Calculated results with some random noise added

With approximate HSE06, we obtain for Sr on Hf's site next to a vacancy of O in HfO2 (Pca21) a (2-/-) double acceptor level above the valence band of 4.93 eV.